Calculated results with some random noise added

Task: estimate the approximate HSE06 result for Mg on Hf's site next to Sr on Hf's site in HfO2 (Pca21) (remark: the host may rearrange around Mg_Hf–Sr_Hf(0); the host may rearrange around Mg_Hf(0)).
Answer: E$_{bind}$ for (Mg$_{Hf}$–Sr$_{Hf}$)$^{0}$ from Mg$_{Hf}^{0}$ + Sr$_{Hf}^{0}$ (energy released on pairing) 1.34 eV